Values estimated by a neural network for possibly hypothetical materials (not simulated directly).

ML-r²SCAN run on amorphous Ge37Te24Sb20S19 (remark: a learned potential made the glass) finished: total dielectric constant (electronic + ionic) = 29.0
ML-r²SCAN run on Na8As2S [C2/m], (110) face finished: surface energy = 0.37 J m⁻²
ML-r²SCAN run on V6ZnAl5 [Immm], Zn and Al on each other's sites, charge: 0 finished: total energy change on exchanging the positions of two nearby atoms = 0.16 eV
ML-r²SCAN run on MgGe2O5 [P-1], Mg and Ge on each other's sites, charge: 0 finished: total energy change on exchanging the positions of two nearby atoms = 1.39 eV
ML-HSE06+SOC run on InP/In0.125Al0.75Ga0.125As0.1875Sb0.8125 heterojunction on InAs0.75P0.25(001) (remark: this method failed a lab check) finished: valence band offset ΔEv (positive if lower in In0.125Al0.75Ga0.125As0.1875Sb0.8125) = -0.61 eV
ML-r²SCAN run on gold tin telluride (Au2SnTe) [P2_1/m] finished: orientation-averaged linear expansion coefficient α(300 K) = 19.1 10⁻⁶/K
ML-GGA-PBEsol run on ordered Ge2.5Sn2.5O7 [P1], (110) face finished: surface energy = 0.35 J m⁻²
ML-r²SCAN with HSE06 band edges run on Lu4Zn15Se4S14O3 [I-4m2], S_O, growth conditions most conducive to defect formation (remark: further charges may be stable) finished: midgap formation energy = 0.92 eV
ML-r²SCAN run on amorphous Ag65Al35 oxide (remark: a learned potential made the glass) finished: total dielectric constant (electronic + ionic) = 13.3
ML-r²SCAN run on Ge4N [Cmce] finished: estimated band-gap energy = 0.00 eV
ML-r²SCAN run on amorphous Mo60B31Si9 (remark: a learned potential made the glass) finished: formation energy E_f = -0.08 eV atom⁻¹
ML-HSE run on amorphous Ge60Se40 (remark: a learned potential made the glass) finished: estimated energy gap excluding band tails = 1.60 eV
ML-HSE run on MnCoIr intermetallic [Imma] finished: estimated band-gap energy = 0.00 eV
ML-r²SCAN run on MgAlGaBiS4 [Pm] finished: modulus of elasticity in shear = 15.2 GPa
ML-r²SCAN run on tin [Fd-3m], dilute-limit Zr incorporation finished: ΔH_sol (elemental solute reference) = 1.67 eV
ML-HSE run on Al3SbO7 [P-1] finished: estimated band-gap energy = 4.90 eV